Estimates for ideal, clean interfaces

NbIr$_3$(111) on K$_3$As(0001) was studied in ML-estimated r²SCAN+rVV10 (remark: this method failed a lab check: work of separation), where its work of separation equals 1.3 J/m². BaZrO$_3$(100) on ZrCl$_2$(0001) was studied in ML-estimated r²SCAN+rVV10, where its work of separation equals 0.3 J/m². Within ML-estimated r²SCAN+rVV10, Amm2 KNbO3(010) on Pm-3m CsCl(110) is found to have a work of separation of 0.7 J/m². Within ML-estimated r²SCAN+rVV10, Sr(001) on N-ended TaN(0001) (tungsten carbide structure) (remark: this method has passed no lab check, and failed one on pairs that react) is found to have a work of separation of 3.4 J/m². Cmcm YGe3(021) on R-3 CaPdF6(11-20) was studied in ML-estimated r²SCAN+rVV10 (remark: this method failed a lab check: work of separation), where its work of separation equals 2.8 J/m². Within ML-estimated r²SCAN+rVV10, R-3m Ca2PI(0001) on F-43m InP(111)A is found to have a work of separation of 0.5 J/m². YGa$_2$(11$\bar{2}$0) on ScTaO$_4$(010) was studied in ML-estimated r²SCAN+rVV10 (remark: this method failed a lab check: work of separation), where its work of separation equals 1 J/m². Pm-3m MgAg(111) on P-4m2 Si3Ge(110) [diamond structure (100)] was studied in ML-estimated r²SCAN+rVV10 (remark: this method failed a lab check: work of separation), where its work of separation equals 2 J/m². NiSi$_2$(111) on Ti$_3$InN(111) was studied in ML-estimated r²SCAN+rVV10, where its work of separation equals 3.1 J/m². TiRu(110) on Au(110) was studied in ML-estimated r²SCAN+rVV10, where its work of separation equals 3.4 J/m². InSe(0001) (P$\bar{6}$m2) on SrV$_2$O$_6$(100) was studied in ML-estimated r²SCAN+rVV10, where its work of separation equals 0.2 J/m². Within ML-estimated r²SCAN+rVV10, VSi$_2$(11$\bar{2}$1) (C40 structure) covered by Ti(0001) (remark: this method has passed no lab check, and failed one on pairs that react) is found to have a work of separation of 4.5 J/m². MoP(10$\bar{1}$1) on Ir$_3$Si$_4$(100) was studied in ML-estimated r²SCAN+rVV10, where its work of separation equals 3.5 J/m². R-3m PtTe(0001) on Fd-3m YPt2(111) was studied in ML-estimated r²SCAN+rVV10, where its work of separation equals 1.9 J/m². Within ML-estimated r²SCAN+rVV10, NbGe$_2$(0001) on Mg(0001) is found to have a work of separation of 1.9 J/m². Within ML-estimated r²SCAN+rVV10, Ta$_2$B(101) (CuAl2 structure) covered by Os(0001) (remark: this method has passed no lab check, and failed one on pairs that react) is found to have a work of separation of 5.3 J/m². ZrS(001) on Sr$_2$TiO$_4$(001) was studied in ML-estimated r²SCAN+rVV10 (remark: this method failed a lab check: work of separation), where its work of separation equals 0.5 J/m². Within ML-estimated r²SCAN+rVV10, AlTi$_4$N$_3$(0001) on ZrW$_2$(111) is found to have a work of separation of 5.3 J/m². Zr(0001) on InTe(100) was studied in ML-estimated r²SCAN+rVV10, where its work of separation equals 2.3 J/m². Within ML-estimated r²SCAN+rVV10, ZrNi$_3$(10$\bar{1}$0) on CdO(100) (remark: this method failed a lab check: work of separation) is found to have a work of separation of 2.4 J/m². Fm-3m VN(100) on R-3m PtCoO2(01-12) was studied in ML-estimated r²SCAN+rVV10, where its work of separation equals 1.7 J/m². Fe$_3$Si(100) on NaCl(110) was studied in ML-estimated r²SCAN+rVV10 (remark: this method failed a lab check: work of separation), where its work of separation equals 0.6 J/m². Mo$_3$B$_2$(201) on NbAs(101) was studied in ML-estimated r²SCAN+rVV10, where its work of separation equals 3.6 J/m². Mo$_3$Si(111) on InGaO$_3$(0001) was studied in ML-estimated r²SCAN+rVV10 (remark: this method failed a lab check: work of separation), where its work of separation equals 2.5 J/m². tetragonal MoO$_2$(101) on InF$_3$(11$\bar{2}$0) was studied in ML-estimated r²SCAN+rVV10 (remark: this method failed a lab check: work of separation), where its work of separation equals 1.8 J/m². Cs(111) on MoC(10$\bar{1}$0) was studied in ML-estimated r²SCAN+rVV10, where its work of separation equals 1 J/m². Within ML-estimated r²SCAN+rVV10, P6/mmm YCu5(0001) on P21/c MoO2(100) is found to have a work of separation of 2.2 J/m². Within ML-estimated r²SCAN+rVV10, FePt(101) on In$_2$Si$_2$O$_7$(110) (remark: this method failed a lab check: work of separation) is found to have a work of separation of 1.3 J/m². PaAs$_2$(001) on CaHCl(001) was studied in ML-estimated r²SCAN+rVV10 (remark: this method failed a lab check: work of separation), where its work of separation equals 0.7 J/m². Within ML-estimated r²SCAN+rVV10, ScVO$_4$(101) on BaHI(001) is found to have a work of separation of 0.3 J/m². Ti$_5$Al$_2$C$_3$(0001) on Hf$_2$Si(101) was studied in ML-estimated r²SCAN+rVV10, where its work of separation equals 3.7 J/m². P6/mmm ThNi2(10-10) on Pm-3m ZrRh3(100) was studied in ML-estimated r²SCAN+rVV10, where its work of separation equals 5.1 J/m².